Surrogate-model predictions for known or invented materials:

ML-DFT-r2SCAN run on Al3CoHf3Si2 (P-62m, no. 189) finished: estimated bandgap = 0.00 eV